Rough figures, taken from calculations and perturbed at random.

Estimated work of separation without relaxation for single-layer MoSi₂N₄ supported on ruthenium aluminide (110) (approximate r²SCAN+rVV10): about 0.6 J m⁻².
The approximate r²SCAN value of the ideal work of separation with unrelaxed surfaces for an iron palladium electrode on silica (remark: a learned potential made the glass) is about 0.3 J m⁻².
Density functional theory with approximate r²SCAN+rVV10 puts the work of separation without relaxation for monolayer PtTe2 on Cr(100) (remark: the sheet didn't stay whole) at about 2.88 J m⁻².
For single-layer palladium diselenide supported on chromium (110) (remark: the sheet didn't stay whole), the work of separation without relaxation expected from approximate r²SCAN+rVV10 is about 4.98 J m⁻².
The approximate r²SCAN+rVV10 result for the work of separation without relaxation of single-layer α-In₂Se₃ (octahedral indium down) supported on Pt₃Sn (111) is 1.3 J m⁻².
The approximate r²SCAN ideal work of separation with unrelaxed surfaces for a crystalline beryllium electrode on zirconia, with 2 interfacial O atoms per nm² (remark: a learned potential made the glass) is about 2.93 J m⁻².
With the approximate r²SCAN+rVV10 functional, the work of separation without relaxation for single-layer molybdenum disulfide supported on iron (110) works out to 1.88 J m⁻².
Next is single-layer indium monoselenide supported on tantalum carbide (100), where approximate r²SCAN+rVV10 puts the work of separation without relaxation at 0.16 J m⁻².
Note on single-layer platinum diselenide supported on purple plague (111): work of separation without relaxation with approximate r²SCAN+rVV10 is 0.70 J m⁻².
Density functional theory with approximate r²SCAN puts the ideal work of separation with unrelaxed surfaces for a Ni₃Be electrode on alumina (remark: a learned potential made the glass) at about 1.7 J m⁻².
Q: What is the approximate r²SCAN ideal work of separation with unrelaxed surfaces for a crystalline NbTiC₂ electrode on hafnium oxide, with 4.5 interfacial O atoms per nm² (remark: a learned potential made the glass)? A: 3.02 J m⁻².
With the approximate r²SCAN+rVV10 functional, the work of separation without relaxation for single-layer h-BN supported on yttrium (0001) works out to 1.38 J m⁻².
As for single-layer zirconium trisulfide supported on platinum (111), the work of separation without relaxation with approximate r²SCAN+rVV10 comes out at about 0.0 J m⁻².
If you need the ideal work of separation with unrelaxed surfaces for a crystalline HfWC₂ electrode on zirconia, with 2 interfacial O atoms per nm² (remark: a learned potential made the glass), approximate r²SCAN gives about 3.6 J m⁻².
